Estimates from a network trained on simulations for materials that may not exist.

[ML-r2SCAN+rVV10 with HSE06 band edges] interface between Au(111) and Mg-terminated KMgF3(001): n-SBH = 5.48 eV
[ML-r2SCAN+rVV10 with HSE06 band edges] interface between RuAl(110) and ZrO2-terminated BaZrO3(001): n-SBH = 1.72 eV
[ML-r2SCAN+rVV10 with HSE06 band edges] interface between Sr(111) and YAlO3(001): n-SBH = 2.48 eV
[ML-r2SCAN+rVV10 with HSE06 band edges] interface between Cd(0001) and LaAlO3(10−10): n-SBH = 1.48 eV
[ML-r2SCAN+rVV10 with HSE06 band edges] interface between Ag(111) and corundum-type Ga2O3(11−20): n-SBH = 0.59 eV
[ML-r2SCAN+rVV10 with HSE06 band edges] interface between Ta(110) and Y2Si2O7(111): n-SBH = 1.94 eV
[ML-r2SCAN+rVV10 with HSE06 band edges] interface between Cu3Au(111) and CaF2(111): n-SBH = 4.10 eV
[ML-r2SCAN+rVV10 with HSE06 band edges] interface between Cu3Au(111) and WO3(−101): n-SBH = 0.03 eV
[ML-r2SCAN+rVV10 with HSE06 band edges] Zn(0001) on LiNbO3(11−20) (lithium niobate structure): n-SBH = 0.55 eV
[ML-r2SCAN+rVV10 with HSE06 band edges] interface between Zr(0001) and tetragonal zirconia-type ZrO2(101): n-SBH = 1.12 eV
[ML-r2SCAN+rVV10 with HSE06 band edges] CuAu(101) on KBr(110) (rock salt structure): n-SBH = 2.51 eV
[ML-r2SCAN+rVV10 with HSE06 band edges] interface between Au(001) and GaN(10−10): n-SBH = 1.61 eV
[ML-r2SCAN+rVV10 with HSE06 band edges] interface between Pb(001) and α-cristobalite-type SiO2(001): n-SBH = 3.25 eV
[ML-r2SCAN+rVV10 with HSE06 band edges] interface between Ti(0001) and HfSiO4(101): n-SBH = 2.50 eV
[ML-r2SCAN+rVV10 with HSE06 band edges] interface between Ru(0001) and HfSiO4(101): n-SBH = 3.78 eV
[ML-r2SCAN+rVV10 with HSE06 band edges] interface between Sn(100) and BaO-terminated BaTiO3(001): n-SBH = 1.17 eV
[ML-r2SCAN+rVV10 with HSE06 band edges] interface between Ni(001) and InTaO4(010): n-SBH = 1.78 eV
[ML-r2SCAN+rVV10 with HSE06 band edges] interface between Nb(110) and BaSO4(100): n-SBH = 2.59 eV
[ML-r2SCAN+rVV10 with HSE06 band edges] interface between Pb(111) and diamond-type C(111): n-SBH = 3.77 eV
[ML-r2SCAN+rVV10 with HSE06 band edges] interface between Ce(001) and polar orthorhombic hafnia-type ZrO2(110): n-SBH = 1.07 eV
[ML-r2SCAN+rVV10 with HSE06 band edges] interface between Bi(0001) and polar orthorhombic hafnia-type ZrO2(110): n-SBH = 2.56 eV
[ML-r2SCAN+rVV10 with HSE06 band edges] Ni(111) on KCl(001) (rock salt structure): n-SBH = 2.65 eV
[ML-r2SCAN+rVV10 with HSE06 band edges] interface between Rh(001) and PbF2(111): n-SBH = 2.75 eV
[ML-r2SCAN+rVV10 with HSE06 band edges] interface between Mo(110) and Li2CO3(001): n-SBH = 3.33 eV